hexagonal Be2AlO2N [P63mc] / ML-r2SCAN / estimated E_gap: 6.50 eV
trigonal Li6Al2Si [P-3m1] / ML-r2SCAN / plasma energy ħω_p (r2SCAN): 4.23 eV
non-crystalline titanium aluminum silicon oxide (Al/(Ti+Al+Si) = 0.15, Si/(Ti+Al+Si) = 0.1) / ML-r2SCAN+rVV10 (remark: a learned potential made the glass) / mass density ρm: 3.64 g/cm^3
tetragonal SrMg24Zn3Ni4O32 [I4/mmm] / ML-r2SCAN+U / estimated E_gap: 3.42 eV
cubic La3TmCu12 [Pm-3m] / ML-r2SCAN+rVV10 / shear modulus of elasticity: 23.0 GPa
cubic AlZr4N3 [Pm-3m], (2 2 1) slab / ML-r2SCAN+rVV10 / work function φ: 3.15 eV
orthorhombic Pb2TeO5 [Pnma], (0 0 1) slab / ML-r2SCAN / ionization potential (IP): 5.62 eV
cubic MnZrSb [F-43m], (1 0 0) slab / ML-r2SCAN / work function φ: 3.36 eV
VGe2/CdTe(001) interface / ML-r2SCAN with HSE06 band edges (remark: this method failed a lab check) / n-SBH: 0.39 eV
tetragonal In21Pd35Pt5Au3 [I4/mmm], (0 0 1) slab / ML-r2SCAN / work function φ: 4.92 eV
Fm-3m Pt(110) on I-42d SiO2(001) / ML-r2SCAN+rVV10 with HSE06 band edges (remark: this method failed a lab check) / n-SBH: 4.24 eV
film of largely disordered Pb3Zr on amorphous SiO2 / ML-r2SCAN (remark: a learned potential made the glass) / unrelaxed Wad: 0.17 J/m^2
rhombohedral Ba4N2HBr [R-3m], rubidium substituting for barium (Rb_Ba) / ML-r2SCAN with HSE06 band edges (remark: further charges may be stable) / acceptor ionization energy (−/0): 0.49 eV
Ag(111) in contact with AlN(10−10) / ML-r2SCAN+rVV10 with HSE06 band edges / n-SBH: 3.18 eV
LaRh2(100)/Sr3Ti2O7(001) contact / ML-r2SCAN+rVV10 with HSE06 band edges (remark: this method failed a lab check) / n-SBH: 0.22 eV
Ta(110) in contact with TaN-terminated Ta2N(11−21) / ML-r2SCAN+rVV10 (remark: this method failed a lab check) / ideal work of separation (W_sep): 4.53 J/m^2
Si2SeS3 [Cm] / ML-r2SCAN and r2SCAN+rVV10 / electronic dielectric constant: 4.06
orthorhombic MgSn2O3 [Pnma], fluorine substituting for oxygen (F_O), in the growth that favours it most / ML-r2SCAN with HSE06 band edges (remark: further charges may be stable) / formation energy with the Fermi level at midgap: 0.75 eV
orthorhombic InCrS3 [Pnma] / ML-r2SCAN / electron effective mass: 2.14 m₀
HfTaC [I4/mmm], (101) surface / ML-r2SCAN / work function φ: 3.56 eV
monoclinic Sr29Ac2O32 [C2/m] / ML-PBEsol+U / static relative permittivity: 19.8
R-3m Bi2Te2S(0001) on Fd-3m ZnGa2O4(111) / ML-r2SCAN+rVV10 with HSE06 band edges / valence-band edge of Bi2Te2S above that of ZnGa2O4: 0.79 eV
ZrGe2(010)/Ba3As2O8(0001) contact / ML-r2SCAN+rVV10 with HSE06 band edges (remark: this method failed a lab check) / n-SBH: 0.98 eV
orthorhombic CaZr2O5 [Cmcm] / ML-r2SCAN / electron effective mass: 1.34 m₀